Estimates, from a fitted model

For each compound: ML-estimated fundamental band gap [eV]; ML-estimated Young's modulus E [GPa]; ML-estimated thermal conductivity [W/(cm K)]; ML-estimated average volume per atom [Å^3]
Ag6In2Ge3Se6Te6 is 0.81 33.0 0.0038 28
LiYZr2O6 is 5.36 193 0.030 12.3
AgInTe1.7Ru0.3O6 is 2.73 74 0.014 14.6
In2SiS3 is 2.09 26.0 0.010 25
BaTiAs2 is 0.40 80 0.022 26
Al2Mo(BaO2)6 is 3.16 105 0.014 16.5
HgO0.94N0.06 is 2.19 38.9 0.016 16.3
ZnHgSI is 2.49 32.4 0.0071 27
Ga0.1In0.9Te is 0.55 39.3 0.008 31
Mo0.3Pd0.7S2 is 1.36 36.6 0.09 21
Na2Al2SiS6 is 4.02 36.5 0.015 23
CsPbI1.8Br1.2 is 2.08 18.0 0.0025 43
RbNb0.96Ta0.04WO6 is 3.43 122 0.016 15.2
La2CuRuO6 is 0.48 127 0.027 12.4
Ce0.05Bi0.95TeBr [P3m1] is 0.58 27.3 0.0067 34
La2SnSe5 is 0.77 75 0.009 26